A fitted model's guesses (not first-principles results).

formula  space group  theory  remark  predicted band-gap energy [eV]
La3Y3H2Se2O8  No. 166  ML-G0W0 with spin-orbit coupling  -  3.55
TlRh3O6  No. 2  ML-HSE06 hybrid DFT  -  0.91
K2Rb3Ta5Tl10Se20  No. 5  ML-HSE06 hybrid DFT  -  2.65
Cs3Y3Be2Cu3C6O23  I41md  ML-HSE06 hybrid DFT  -  3.19
In4Te3S3  No. 149  ML-HSE06 hybrid DFT  -  1.79
MnHfGe2Se6  No. 146  ML-HSE06+D3  -  1.46
TiB4  No. 194  ML-HSE06 hybrid DFT  -  0.00
MgSc8Zn3Se12  No. 71  ML-HSE06 hybrid DFT  -  0.00
SrV2O6  C2/m  ML-DD-r2SCANH  -  5.61
LaCo4Ni  No. 187  ML-HSE06 hybrid DFT  -  0.00
Y2CoReO6  No. 14  ML-HSE06 hybrid DFT  -  1.73
Y6MoO12  No. 148  ML-DD-r2SCANH with spin-orbit coupling  -  4.39
Hf14ZrMoO32  No. 1  ML-HSE06 hybrid DFT  -  3.02
KNa2BS3  Pmmn  ML-HSE06 hybrid DFT  -  3.59
RbPaCl6  No. 166  ML-HSE06 hybrid DFT  -  4.07
Cu3HgTeI3  R3m  ML-HSE06 hybrid DFT  -  1.16
DyZr3N2  No. 12  ML-HSE06 hybrid DFT  4f levels left out  0.00
Tl3Sr2PaSe6  No. 12  ML-HSE06 hybrid DFT  -  2.15
Sr2Li6MgGe3O12  No. 9  ML-HSE06 hybrid DFT  -  5.63
CaPtZn4  F-43m  ML-HSE06 hybrid DFT  -  0.14
Cs4Ac2Zr5SeO14  No. 2  ML-HSE06 hybrid DFT  -  3.39
YTl3I6  No. 31  ML-HSE06 hybrid DFT  -  3.32
TlTeH2Cl8  No. 2  ML-HSE06 hybrid DFT  -  1.95
Hg2Ga2Se2S3  No. 5  ML-GW (G0W0@r2SCAN)  -  1.96
RbYZnTe3  No. 63  ML-HSE06 hybrid DFT  -  2.07
K5Li2NbP2O9  C2/c  ML-HSE06 hybrid DFT  -  3.42
La3Mg2Sb3O14  No. 166  ML-HSE06 hybrid DFT  -  4.54
Cs2PbHf2O6  No. 146  ML-HSE06 hybrid DFT  -  4.35
Li2Ca2CeMnAs4  No. 98  ML-HSE06 hybrid DFT  -  0.98
Rb4Sr2TiAs4  No. 36  ML-HSE06 hybrid DFT  -  1.68
BaMgCaWO6  No. 8  ML-HSE06 hybrid DFT  -  4.45
BaSCl  No. 14  ML-HSE06 hybrid DFT  -  3.41